| crystal | space group | functional | current spin polarisation P [%] |
|---|---|---|---|
| Ni5GaSe8 | F-43m, No. 216 | ML-r2SCAN | 96 |